Estimates from a network trained on simulations for materials that may not exist:

Calculations on crystalline Y3WN4 on top of a-Al2O3 with ML-DFT-r2SCAN (remark: a learned potential made the glass) yield a unrelaxed work of separation of 2.18 J/m².
With ML-DFT-r2SCAN, we obtain for Sn3Lu on top of a-ZrO2 (remark: a learned potential made the glass) a unrelaxed work of separation of 1.69 J/m².
With ML-DFT-r2SCAN, we obtain for crystalline Mn3MoN4 on top of a-Al2O3, interfacial oxygen 4.5 nm⁻² (remark: a learned potential made the glass) a unrelaxed work of separation of 2.77 J/m².
Calculations on MnNb on amorphous ZrO2 with ML-DFT-r2SCAN (remark: a learned potential made the glass) yield a unrelaxed work of separation of 3.21 J/m².
Calculations on Tl3Sc on amorphous HfO2 with ML-DFT-r2SCAN (remark: a learned potential made the glass) yield a unrelaxed work of separation of 1.67 J/m².
Calculations on crystalline Ti3TaC4 on top of a-HfO2, interfacial oxygen 4.5 nm⁻² with ML-DFT-r2SCAN (remark: a learned potential made the glass) yield a unrelaxed work of separation of 3.40 J/m².
Calculations on largely disordered NiTa on top of a-ZrO2 with ML-DFT-r2SCAN (remark: a learned potential made the glass) yield a unrelaxed work of separation of 3.77 J/m².
Calculations on crystalline Ti3HfN4 on top of a-HfO2, interfacial oxygen 2 nm⁻² with ML-DFT-r2SCAN (remark: a learned potential made the glass) yield a unrelaxed work of separation of 3.53 J/m².
With ML-DFT-r2SCAN, we obtain for crystalline RuZn on top of a-HfO2, interfacial oxygen 4.5 nm⁻² (remark: a learned potential made the glass) a unrelaxed work of separation of 2.32 J/m².
Calculations on Lu3Hf on top of a-Al2O3, interfacial oxygen 7 nm⁻² with ML-DFT-r2SCAN (remark: a learned potential made the glass) yield a unrelaxed work of separation of 3.23 J/m².
With ML-DFT-r2SCAN, we obtain for crystalline HfTaN2 on top of a-Al2O3, interfacial oxygen 4.5 nm⁻² (remark: a learned potential made the glass) a unrelaxed work of separation of 4.54 J/m².
Calculations on HfPt on amorphous HfSiO4 with 7 O/nm² between them with ML-DFT-r2SCAN (remark: a learned potential made the glass) yield a unrelaxed work of separation of 2.71 J/m².